# ML estimates for materials that may not exist

With ML-r²SCAN, we obtain for Ta4OsN (C2/m) a room-temperature resistivity of 24.0 micro-ohm cm. With ML-HSE06 + SOC, we obtain for the HgCdTe (56.25% Hg)/Hg0.5Mg0.5Se0.125Te0.875 heterojunction (substrate: CdTe(001)) (remark: this method failed a lab check) a valence band offset (Hg0.5625Cd0.4375Te relative to Hg0.5Mg0.5Se0.125Te0.875) of 0.35 eV. With ML-r²SCAN, we obtain for Rb2Li2B2O5 (Cmcm) a static ε_r of 6.7. With ML-r2SCAN with hybrid band edges, we obtain for amorphous Ta0.6Ti0.4O2.1 on monolayer MoS2 (remark: a learned potential made the glass; this method failed a lab check) a CBO (barrier for electrons) of 0.87 eV.